Approximate values from a learned model for known or invented materials (not calculations).

When a (20-1)-oriented surface of TaS2 (C2/m, No. 12) is calculated with an ML model of the study of adsorption in HSE06 (starting from r2SCAN's structures), the E_ads of CO (HSE06) is -0.4 eV.

We ran ML-r2SCAN on a (01-12)-oriented surface of VFeO4 (P3121, No. 152) and found that its ΔE_C* (r2SCAN) is 4.1 eV.

We ran ML-r2SCAN on the (010) surface of Mg2ZnTe3 (Cc) and found that its DFT-r2SCAN H2O adsorption energy is -1.1 eV.

We ran ML-r2SCAN on a (311)-oriented surface of SnAg2Y2 (P4/mbm, No. 127) and found that its DFT-r2SCAN H2O adsorption energy is -1.1 eV.

When a (110)-oriented surface of TaTiC2 (P4/mmm, No. 123) is calculated with ML-RPBE, the RPBE-calculated adsorption energy E_ads for OH is -0.2 eV.

When a (11-2)-oriented surface of V6ErLaO18 (C2/c, No. 15) is calculated with ML-r2SCAN, the ΔE_N* (r2SCAN) is 2.3 eV.

When the (114) surface of NiSn3 (I4/mmm) is calculated with an ML model of the study of adsorption in HSE06 (starting from r2SCAN's structures), the N adsorption energy (HSE06) is 1.3 eV.

We ran ML-RPBE on a (010)-oriented surface of AlCu (C2/m, No. 12) and found that its RPBE-calculated oxygen adsorption energy ΔE_O* is -1.5 eV.

When a (131)-oriented surface of Ti6Se3O2 (C2/m, No. 12) is calculated with ML-RPBE, the RPBE-calculated adsorption energy E_ads for CO is -1.9 eV.

When a (11-3)-oriented surface of Cu2BAlTe4 (Cm, No. 8) is calculated with an ML model of the study of adsorption in HSE06 (starting from r2SCAN+rVV10's structures), the O adsorption energy (HSE06) is 0.1 eV.

We ran ML-RPBE on a (0001)-oriented surface of N2NiIr3 (R-3m, No. 166) and found that its RPBE-calculated adsorption energy E_ads for CO is -1.5 eV.

When a (010)-oriented surface of NiScSr (Cmcm, No. 63) is calculated with ML-RPBE, the RPBE-calculated adsorption energy E_ads for OH is -2.0 eV.

We ran ML-RPBE on the (10-10) surface of ScAuB3 (P3m1) and found that its RPBE-calculated hydrogen adsorption energy ΔE_H* is -0.6 eV.

We ran ML-r2SCAN on a (01-12)-oriented surface of Ga2PtNa (P-3m1, No. 164) and found that its ΔE_Cl* (r2SCAN) is -1.8 eV.

When a (4-3-11)-oriented surface of FeRu3S8 (R-3, No. 148) is calculated with ML-RPBE, the RPBE-calculated sulfur adsorption energy ΔE_S* is -0.1 eV.

When a (20-1)-oriented surface of FeY2Li2S5 (Cm, No. 8) is calculated with ML-RPBE, the RPBE-calculated adsorption energy E_ads for CO is -0.5 eV.